# Surrogate-model predictions (not simulated directly)

Calculations on the Ra vacancy (V_Ra) in Bi2 Mg1 Ra2 (#36) (under the most favorable growth conditions for the defect) with ML-r²SCAN+rVV10 with HSE06 band edges (remark: further charges may be stable) yield a formation energy with Fermi level in mid gap of 1.8 eV. Calculations on C on S's site in HgS (F-43m) (in the growth that favours it most) with ML-r²SCAN+rVV10 with HSE06 band edges (remark: further charges may be stable) yield a formation energy with Fermi level in mid gap of 4.0 eV.